Machine-learning estimates, not calculations

At the estimated HSE06 level, As on In's site next to interstitial Cu in zinc-blende InP shows a binding energy for all-neutral constituents of 0.53 eV. According to ML-HSE06, the La-on-Hf substitution directly beside one Be atom in place of a host Hf atom in monoclinic HfO2 has a neutral-state association energy of 1.95 eV. According to ML-estimated HSE06, Y at a site normally held by Si and one Mg atom in place of a host Si atom on neighbouring sites in α-quartz SiO2 has a charge-conserving binding energy for Mg_Si(0) + Y_Si(-1) → Mg_Si–Y_Si(-1) of 2.32 eV. At the ML-HSE06 level, I replacing a N atom beside a C atom occupying a Si site in β-Si3N4 shows a binding energy (positive if they attract) (C_Si(0) + I_N(+1) → C_Si–I_N(+1)) of 3.1 eV. According to estimated HSE06, As occupying one C site immediately neighbouring the P_Si substitutional defect in 4H-SiC (space group P63mc) has a complex binding energy, As_C(+1) + P_Si(+1) → As_C–P_Si(+2) of -0.42 eV. According to ML-estimated r2SCAN, the -1 state of interstitial C in zinc-blende GaAs has a kinetic barrier to long-range diffusion of 0.93 eV. At the surrogate HSE06 level, the -1 state of the As interstitial in ZnSe (space group F-43m) (zinc-blende) shows a long-range migration barrier of 0.69 eV. At the ML-predicted HSE06 level, a single S atom replacing N and a single Ge atom replacing B on neighbouring sites in zinc-blende BN shows a charge-conserving binding energy for Ge_B(-1) + S_N(+1) → Ge_B–S_N(0) of 1.61 eV.